The numbers that follow are not calculations or measurements: all are machine-learned estimates of what the specified method would give. Some random noise has been added.

System: Pt(001)/Re-terminated rhenium diboride-type ReB2(0001) with an amount of O equivalent to 0.18 ML between film and substrate (remark: this method has passed no lab check, and failed one on pairs that react); functional: surrogate r²SCAN+rVV10; relaxed separation energy per unit area: 4.6 J/m^2.
For Ag(111) on GeO2(101) (rutile type) with 2/3 ML of Zr trapped beneath the film (remark: not checked against measurements), we find the surrogate r2SCAN relaxed separation energy per unit area to be 1.54 J/m^2.
Entry for Al on Zr's site next to Te on O's site in ZrSiO4 (I41/amd): surrogate HSE06 binding energy (positive if they attract) (between neutral defects) = 3.2 eV.
Note on a pair of adjacent defects in MoTe2 monolayer comprising an extra Zr atom on the monolayer and a single Ta adatom (remark: all defects neutral): pairwise binding energy with surrogate HSE06 is about 2.28 eV.
With surrogate r2SCAN, the bulk-to-interface transfer energy (dopant energy at the best interface site minus that in the semiconductor) for one Mo atom in an interstitial position at the buried interface of Ru-covered Si(110) (remark: an idealized interface) is -3.06 eV.
The surrogate HSE06 result for the incremental interstitial binding energy of Cr at an interstitial site held at a single Be4V defect in diamond-cubic Ge (Fd-3m) (remark: all defects neutral) is about 1.6 eV.
Going by surrogate HSE06, the cumulative binding energy for a monovacancy with three Zn and one S substituted in its first shell in diamond cubic elemental silicon (#227) (remark: all defects neutral) should be about 8.1 eV.
For the interstitial-to-cluster binding energy of a single Hf interstitial bound to a single MgV defect in diamond cubic Si (remark: all defects neutral), surrogate HSE06 yields about 3.10 eV.
When Mo(110) bonded to Ti-terminated aluminium diboride-type TiB2(0001) with a sheet density of 1.2e15 C atoms per cm² in between (remark: this method has passed no lab check, and failed one on pairs that react) is treated with surrogate r²SCAN+rVV10, the work of separation is 6.87 J/m^2.
As for the Ni(111)/Si3N4(0001) (α-silicon nitride type) stack with N impurities at 1.2e15 cm⁻² between the layers (remark: not checked against measurements), the relaxed work of separation (cost per unit area of detaching the film, with the impurity on the more favourable face) with surrogate r2SCAN comes out at about 2.0 J/m^2.
For the Fe_{Ge}-Mn_{i} complex in Ge, we find the surrogate HSE06 binding energy for neutral pair from neutral constituents (energy released on pairing) to be 2.0 eV.
Density functional theory with surrogate r2SCAN puts the segregation energy per atom (most stable interface position minus a position inside the semiconductor) for an interstitial Ti atom sitting between the PdSi film and the Ge(111) surface (remark: an idealized interface) at -2.5 eV.
For a system consisting of a vacancy–zirconium defect pair (Va_Ge–Zr_i) in zinc-blende SiGe (ordered alloy structure), the surrogate HSE06 complex binding energy (neutral defects, positive = bound) is 2.3 eV.
Method: surrogate HSE06; property: interstitial detachment energy (cost of moving the added interstitial far from the cluster, all species neutral); structure: a monovacancy with one Mg substituted in its first shell in diamond cubic Si (Fd-3m) with interstitial Ag attached; value: 3.5 eV.
Result for a film of Nb(110) on fluorite-type BaF2(110) with B at a dose of 9.7e14 cm^-2 at the interface (remark: not checked against measurements), surrogate r2SCAN level, relaxed work of separation: about 0.4 J/m^2.
